Learned estimates of DFT results for possibly hypothetical materials (not first-principles results)

We ran ML-HSE06 on BaAg4Te3 (R-3m) and found that its estimated bandgap is 0.82 eV.